These calculated values have been blurred a little, so none is exact.

In approximate r²SCAN+rVV10, the work of separation associated with a Pt (001)/HfO2 (101) (tetragonal zirconia structure) stack (remark: this method failed a lab check: a work of adhesion's change between two substrates) is 1.34 J m-2.
The approximate HSE value of the metastable trap depth E_c − E_t (0/1+) for the F_i-O_i complex in 4H-SiC is 1.70 eV.
Applied to a Ti3C2Cl2 contact to 1L MoSSe (Se side down), approximate r²SCAN+rVV10 gives the work of adhesion W_adh for rigid separation as 0.48 J m-2.
Method: approximate HSE06 with spin–orbit coupling; property: conduction band discontinuity ΔE_c (positive if higher in the second layer); structure: the AlAsSb (31.25% Sb)/InGaAs (62.5% In) heterojunction, (001) orientation, at the in-plane lattice constant of InP; value: about -0.9 eV.
For the conduction band discontinuity ΔE_c (positive if higher in the second layer) for the Ba0.5Sr0.5TiO3/BaHf0.25Ti0.75O3 heterojunction, (001) orientation, at the in-plane lattice constant of Ba0.5Sr0.5TiO3 (remark: this method failed a lab check: barrier for electrons), the approximate dielectric-dependent hybrid with spin–orbit coupling value is -0.05 eV.
Here the work of adhesion W_ad for rigid separation for the crystalline CrNi–a-ZrO2 interface, interfacial oxygen 2 nm⁻² (remark: a learned potential made the glass) is given by approximate r²SCAN as 3.33 J m-2.
For the trap depth E_c − E_t (1+/2+) for the Ti_Hf-N_i complex in baddeleyite-type HfO2 (remark: Ti_Hf–N_i can rearrange into a lower defect), the approximate HSE value is 3.7 eV.
For the V_Cd-H_i complex in CdTe, the binding energy E_b for V_Cd (q = -2) + H_i (q = +1) -> (V_Cd–H_i) (q = -1) (positive means attraction) expected from approximate HSE is 1.3 eV.
For reference, the approximate HSE impurity segregation energy (interface minus bulk GaSb) for the Mg-on-Ga substitutional defect at the interface of InAs on (001)-oriented GaSb (impurity sheet density 1.33×10¹⁴ cm⁻²) is -0.06 eV.
Method: approximate HSE; property: metastable trap level E_t − E_v (0/1+); structure: the C_O-Ca_Zr complex in monoclinic ZrO2 (remark: the host may rearrange around C_O–Ca_Zr(+1)); value: about 3.1 eV.
If you need the 3D migration barrier for Ti migration by the interstitial mechanism in GeO2 (P3121, α-quartz, charge +2) (remark: At the highest saddle the closed shell isn't the lowest electronic state), approximate r²SCAN gives 2.4 eV.
The work of adhesion W_ad for rigid separation that approximate r²SCAN assigns to the CuNb–a-ZrO2 interface (remark: a learned potential made the glass) is about 1.91 J m-2.
The approximate r²SCAN value of the binding energy E_b for O_N (q = +1) + O_N (q = +1) -> (O_N–O_N) (q = +2) (positive means attraction) for the O_N-O_N complex in sinoite (Si2N2O) is about -1.07 eV.
